Surrogate-model predictions

surrogate r2SCAN+rVV10 gives SrHg(110) [Pm-3m] deposited on PaIr$_3$(100) [Pm-3m] a W$_{sep}$ of 2.96 J/m2.

surrogate r2SCAN+rVV10 predicts that LiPb(10-11) [R-3m] deposited on AlP(110) [F-43m] (remark: this method failed a lab check: work of separation) has a W$_{sep}$ of 0.94 J/m2.

surrogate r2SCAN+rVV10 predicts that Cu(001) bonded to ZnTiO$_3$(0001) (remark: this method failed a lab check: a work of adhesion's change between two substrates) has a W$_{sep}$ of 1.26 J/m2.

surrogate r2SCAN+rVV10 gives Fm-3m CoSi2(110) on Fddd Sc2S3(001) (remark: this method failed a lab check: work of separation) a W$_{sep}$ of 1.55 J/m2.

surrogate r2SCAN+rVV10 predicts that MoB$_2$(10-14) [R-3m] deposited on GaAs(110) [F-43m] (remark: this method failed a lab check: work of separation) has a W$_{sep}$ of 1.5 J/m2.

surrogate r2SCAN+rVV10 gives LaBr$_3$(10-10) [P6$_3$/m] deposited on RbHoSe$_2$(10-14) [R-3m] a W$_{sep}$ of 0.37 J/m2.

surrogate r2SCAN+rVV10 predicts that Fm-3m Pd(100) on C2/c GdNbO4(010) (remark: this method failed a lab check: work of separation) has a W$_{sep}$ of 0.95 J/m2.

surrogate r2SCAN+rVV10 gives R-3m Ba3As2O8(0001) on P-3m1 MgCl2(0001) a W$_{sep}$ of 0.23 J/m2.

surrogate r2SCAN+rVV10 gives Hf$_5$Si$_3$(10-10) [P6$_3$/mcm] deposited on Ni$_3$S$_2$(01-12) [R32] a W$_{sep}$ of 4.1 J/m2.

surrogate r2SCAN+rVV10 predicts that MoO$_2$(100) [P2$_1$/c] deposited on SiO$_2$(10-10) [P3$_2$21] (remark: this method failed a lab check: work of separation) has a W$_{sep}$ of 4 J/m2.

surrogate r2SCAN+rVV10 predicts that Al$_5$C$_3$N(0001) [P6$_3$/mmc] deposited on CaCd$_2$As$_2$(0001) [P-3m1] has a W$_{sep}$ of 0.59 J/m2.

surrogate r2SCAN+rVV10 predicts that Pb(001) bonded to Pd$_2$Si(0001) (remark: this method has passed no lab check, and failed one on pairs that react) has a W$_{sep}$ of 1.84 J/m2.

surrogate r2SCAN+rVV10 gives F-43m CdS(110) on I4/mmm Bi2O2Se(103) a W$_{sep}$ of 0.72 J/m2.

surrogate r2SCAN+rVV10 gives Pm-3m LuPd(100) on Pm-3m CuAu3(110) a W$_{sep}$ of 4.17 J/m2.

surrogate r2SCAN+rVV10 gives Cu(111) bonded to Si$_2$N$_2$O(110) (remark: this method failed its lab check) a W$_{sep}$ of 1.67 J/m2.

surrogate r2SCAN+rVV10 gives R-3m MoB2(10-11) on I-4 Ni3P(110) a W$_{sep}$ of 3.72 J/m2.